Estimates for ideal, clean interfaces

formula & method & remark & result \\
\hline
tetragonal Sr2TiO4 (001) grown on cubic KZnF3 (100) & ML-predicted r2SCAN+rVV10 & - & interface separation energy 2.13 J/m^2 \\
Fm-3m ScB12(110) on Immm CsS(101) & ML-predicted r2SCAN+rVV10 & this method failed a lab check: work of separation & interface separation energy 1.02 J/m^2 \\
monoclinic TaSe3 (001) grown on cubic Ge (110) & ML-predicted r2SCAN+rVV10 & this method failed a lab check: work of separation & interface separation energy 0.87 J/m^2 \\
tetragonal PrOI (001) grown on cubic InP (110) & ML-predicted r2SCAN+rVV10 & - & interface separation energy 0.23 J/m^2 \\
Fm-3m Pb(111) on P63mc CdS(10-10) & ML-predicted r2SCAN+rVV10 & this method failed a lab check: work of separation & interface separation energy 0.58 J/m^2 \\
cubic FeSi (100) grown on zinc-blende ZnTe (110) & ML-predicted r2SCAN+rVV10 & - & interface separation energy 1.27 J/m^2 \\
cubic Ca3SnO (100) grown on cubic CdTe (100) & ML-predicted r2SCAN+rVV10 & - & interface separation energy 0.95 J/m^2 \\
hexagonal Ti2AlC (0001) grown on monoclinic LaTaO4 (100) & ML-predicted r2SCAN+rVV10 & this method failed a lab check: work of separation & interface separation energy 2.11 J/m^2 \\
cubic PbSe (111) grown on chalcopyrite AgGaTe2 (101) & ML-predicted r2SCAN+rVV10 & - & interface separation energy 0.32 J/m^2 \\
R-3m LiPb(10-11) on P4/mmm K2PdCl4(001) & ML-predicted r2SCAN+rVV10 & this method failed a lab check: work of separation & interface separation energy 1.24 J/m^2 \\
Cr (110)/B-terminated aluminium diboride-structured MgB2 (0001) & ML-predicted r2SCAN+rVV10 & this method has passed no lab check, and failed one on pairs that react & work of interfacial separation per unit area 5.99 J/m^2 \\
P63/mmc Dy(10-11) on I4/mcm CoSn2(101) & ML-predicted r2SCAN+rVV10 & - & interface separation energy 2.44 J/m^2 \\
orthorhombic CaSO4 (001) grown on tetragonal Th2N2Te (101) & ML-predicted r2SCAN+rVV10 & - & interface separation energy 0.56 J/m^2 \\
C40 NbGe2 (0001) grown on ε-ZnO2H2 (010) & ML-predicted r2SCAN+rVV10 & this method failed a lab check: work of separation & interface separation energy 1.57 J/m^2 \\
R-3m B6O(01-12) on P4/nmm BiOF(001) & ML-predicted r2SCAN+rVV10 & - & interface separation energy 1.84 J/m^2 \\
Pbam Ti9Se2(010) on P63/mmc Sr(10-11) & ML-predicted r2SCAN+rVV10 & - & interface separation energy 1.44 J/m^2 \\
tetragonal TiAl3 (101) grown on tetragonal ScVO4 (110) & ML-predicted r2SCAN+rVV10 & this method failed a lab check: work of separation & interface separation energy 2.16 J/m^2 \\
tetragonal TaTe4 (110) grown on orthorhombic Ca3GeO (121) & ML-predicted r2SCAN+rVV10 & this method failed a lab check: work of separation & interface separation energy 1.43 J/m^2 \\
C15 PrMg2 (110) grown on cubic RbI (110) & ML-predicted r2SCAN+rVV10 & this method failed a lab check: work of separation & interface separation energy 0.46 J/m^2 \\
Sb (0001)/rutile-structured ZnF2 (110) & ML-predicted r2SCAN+rVV10 & this method failed a lab check: a work of adhesion's change between two substrates & work of interfacial separation per unit area 0.33 J/m^2 \\
cubic CdSe (100) grown on rhombohedral KLaO2 (0001) & ML-predicted r2SCAN+rVV10 & - & interface separation energy 0.38 J/m^2 \\
cubic Laves phase PrPt2 (110) grown on rhombohedral KPrO2 (10-14) & ML-predicted r2SCAN+rVV10 & this method failed a lab check: work of separation & interface separation energy 1.1 J/m^2 \\
I4/mmm TaNi2(112) on Pnma Cd2GeAs4(001) & ML-predicted r2SCAN+rVV10 & this method failed a lab check: work of separation & interface separation energy 2.52 J/m^2 \\
fcc Ni (111) grown on bcc V (111) & ML-predicted r2SCAN+rVV10 & - & interface separation energy 4.94 J/m^2 \\